Estimated by a model fitted to DFT

Si in Fd-3m, Zr migration by the interstitial mechanism, diamond-cubic, charge +2; ML-r2SCAN; hopping barrier for long-range diffusion: 1.89 eV
BAs, Nb_B + V_B complex in charge state +2, zinc-blende; ML-r2SCAN; rate-limiting migration barrier: 3.79 eV
Sc2O3 in Ia-3, +1 state of F on the O site paired with a O vacancy, bixbyite; ML-predicted HSE06; hopping barrier for long-range diffusion: 2.35 eV
HfO2 in P21/c, In hopping via vacancies, monoclinic, on Hf's site, paired with a vacancy of Hf, charge -5; estimated r2SCAN; migration barrier: 2.32 eV
La2O3, C_O-V_O pair in charge state -2, hexagonal; estimated HSE06; migration barrier: 2.44 eV
zinc-blende ZnSe, interstitial Mo atom, q = +2; ML-r2SCAN; energy barrier for diffusion (excluding formation): 0.97 eV
ZnO, diffusing Mn interstitials in charge state +3, wurtzite; ML-estimated HSE06; migration enthalpy: 0.88 eV
TiO2, -2 state of Mo_Ti–V_Ti pair, rutile; ML-r2SCAN; migration barrier: 2.23 eV
Cu2O, mobile interstitial F with charge +1, cuprite; ML-predicted r2SCAN; energy barrier for diffusion (excluding formation): 0.85 eV
GaN, diffusing O interstitials [+2], wurtzite; surrogate r2SCAN; migration barrier: 1.98 eV
rock-salt TaC, vacancy-assisted Ga on C sites (with V_C); ML-r2SCAN; kinetic barrier to long-range diffusion: 4.12 eV
CdTe in F-43m, migration of interstitial B, zinc-blende, charge -1; surrogate r2SCAN; migration barrier: 0.76 eV